Crystal, Space group, Case, Functional, Remark, Result
CuZn2InSe4, I-42m, "Sc on In's site, in the growth that favours it most", ML-r2SCAN with HSE06 band edges, further charges may be stable, energy of defect formation with the Fermi level at the gap centre 0.64 eV
LuNbO4, "C2/c, #15", Zn-for-Nb substitution, "an ML model of the study of a defect (r2SCAN, against HSE06's band edges)", further charges may be stable, "defect formation energy E_f (E_F at midgap, most favorable chemical potentials) 1.27 eV"